Estimates, from a fitted model

For each compound: ML-estimated band gap E_g [electronvolts]; ML-estimated linear thermal expansion coefficient [10⁻⁶/K]; ML-estimated enthalpy of formation [eV/atom]
GeO10Y6: 4.93, 9.1, -3.6
lanarkite-type O5Pb2Se: 3.88, 24.4, -1.1
ZrSiO3.7S0.3: 5.47, 3.4, -3.3
HfCoSb0.9As0.1: 0.91, 8.4, -0.73
Bi0.75Sb0.25TeBr: 0.65, 22.2, -0.41
P6_3/m Ba4.5Mg0.5As3ClO12: 5.18, 16.5, -2.6
R-3m FeNaSe2: 0.77, 20.4, -0.74
AsBaCuS2: 1.73, 14.3, -1.1
CaZrO0.15S2.85: 2.19, 12.6, -2.1
Ga0.8Sb1.2Te0.006: 0.61, 10.0, -0.19
ErGeLiS3: 2.22, 14.3, -1.4
Nb2SF14: 4.97, 29.3, -2.7
P2SrNb2O11: 3.46, 7.9, -2.9
Br2F4K2Zr: 4.63, 25.4, -3.1
Eu3O8Sb2Sn: 1.73, 10.6, -2.5
Ba2.75Sn0.25O4: 3.04, 15.1, -2.7
La1.4Ti0.6O2.28N0.66: 2.21, 10.7, -3.2
AgIn4.9Ga0.1S8: 1.83, 10.6, -0.69
BIn2O12V3: 2.93, 6.4, -2.3
AgCsS3Zr: 1.80, 18.9, -1.4
ClISr: 5.86, 29.0, -2.4
Si0.9Al0.1O1.972H0.016: 8.08, 7.3, -3.1
Ba3Ta2Se8.75Te0.25: 1.42, 16.1, -1.5
Na2O32Ta15: 0.75, 7.4, -2.9
AgAlOSe: 2.32, 11.2, -1.4
Fm-3m Br6Cs2LaLi: 5.88, 36.5, -2.2
HgNa4Se6Si2: 2.44, 21.7, -0.9
Br10Tb6W: 0.57, 22.3, -1.7
Bi1.4Sb0.6YO4Cl: 2.18, 13.1, -2.2
P-1 MgMo2O11Te2: 3.12, 13.3, -1.8
Cl3InO9: 6.18, 36.6, -0.34
P63 Ba4Ge3S9Br0.03Cl1.97: 2.90, 14.8, -1.6